Estimates, from a fitted model

Columns: ML-estimated melting temperature [K]; ML-estimated total thermal conductivity [W m⁻¹ K⁻¹]; ML-estimated bulk modulus [gigapascals]
Gd2SnI2 1400 1.2 26.5
ScHf<sub>2</sub>Ga 1800 16 95
CrPPd 1300 4.3 135
Sr<sub>3</sub>P<sub>2</sub> 1800 1.8 41.6
Mo<sub>5</sub>As<sub>0.3</sub>B<sub>2.7</sub> 2500 24 290
SmDy<sub>4</sub>Mg<sub>2</sub>Sb<sub>5</sub> 1800 8 62
P-62m GdCuAg 1100 24 75
EuAl 1200 5.2 35.8
Hf<sub>3</sub>W<sub>2</sub>O<sub>12</sub> 2200 3.6 167
BaCd<sub>2</sub> 890 10 27.6
Tl4I9Br 510 0.35 13.6
Cu<sub>2</sub>TeI<sub>6</sub> 630 0.9 18.0
Immm PdNi4 1600 120 183
Rb<sub>3</sub>ZnBr<sub>5</sub> 790 0.65 12.3
Rb<sub>1.81</sub>Cs<sub>0.19</sub>TeBr<sub>6</sub> 960 0.44 14.7
SrEu<sub>3</sub>PF<sub>13</sub> 1000 1.3 50
BaSb<sub>3</sub> 1100 1.4 30.7
K3SmBr6 940 0.72 13.3
Eu<sub>0.85</sub>Y<sub>0.15</sub> 1100 1.5 12.9
Er<sub>2</sub>SiI<sub>2</sub> 1400 1.5 27.3
CoFe<sub>2</sub> 1700 110 171
B<sub>4</sub>TbW 2600 13 231
R-3m Ge<sub>3</sub>S<sub>2</sub> 880 2.8 40.3
CeMn4 1400 4.0 83